Surrogate-model predictions for real and hypothetical materials

ML-r2SCAN meta-GGA predicts that SrAlF₅·2H₂O (Imma, orthorhombic) has an electronic permittivity of 2.08.